Learned estimates of DFT results for real and hypothetical materials (not calculations):

AlAsPAuO8 (P-1)
functional: ML-DFT (r2SCAN)
static k value: 6.23